Machine-learning estimates, not calculations

With ML-estimated r2SCAN+rVV10, we obtain for the WC(10-11) [P-6m2]/HfTe5(010) [Cmcm] interface a work of separation of 1.45 J m⁻².
Calculations on Fm-3m Al(111) on P4/nmm LaSF(001) with ML-estimated r2SCAN+rVV10 (remark: this method failed a lab check: work of separation) yield a work of separation of 0.73 J m⁻².
With ML-estimated r2SCAN+rVV10, we obtain for the ScNi2(100) [Fd-3m]/La3TaO7(100) [Cmcm] interface (remark: this method failed a lab check: work of separation) a work of separation of 2.28 J m⁻².
Calculations on the ZrIr3(100) [Pm-3m]/GaAs(110) [F-43m] interface with ML-estimated r2SCAN+rVV10 (remark: this method failed a lab check: work of separation) yield a work of separation of 3.25 J m⁻².